Predictions of a model fitted to DFT for possibly hypothetical materials

When tetragonal Ir<sub>2</sub>PdPt [P4mm] is calculated with ML-DFT-r2SCAN, the heat of formation is 0.0 eV atom⁻¹. When a film of cubic cobalt disilicide (111) on orthorhombic germanium selenide (100), coincidence cell 2 is calculated with ML-r2SCAN+rVV10 (remark: this method failed a lab check), the work of interfacial separation is 0.8 J m⁻². When the (1 1 -2) surface of monoclinic P<sub>3</sub>S<sub>4</sub>Cl [Cc] is calculated with ML-DFT-r2SCAN, the surface energy σ is 0.1 J m⁻². When a film of cubic lanthanum tristannide (111) on orthorhombic BaPdS<sub>2</sub>(010) is calculated with ML-r2SCAN+rVV10 (remark: this method failed a lab check), the work of interfacial separation is 0.7 J m⁻².